A fitted model's guesses for real and hypothetical materials

Crystal & Symmetry & Functional & Formation energy [eV per atom] \\
\hline
Mg$_4$As$_2$N & I4/mmm, no. 139 & ML-r²SCAN & -0.68 \\
intermetallic Pt$_2$RuZn & Pm, no. 6 & ML-r²SCAN & -0.25 \\